At the ML-r²SCAN+U and HSE06 level, FeO6TaV (space group P42nm, tetragonal) shows a square of the maximum thickness-mode electromechanical coupling factor of 0.47 %.

At the ML-r²SCAN+U+rVV10 shifted to the HSE06 gap level, MnPbBr$_{3}$Cl$_{3}$ (space group Pccn) shows an estimated E$_{onset}$ − E$_{g}$ of 0.150 eV.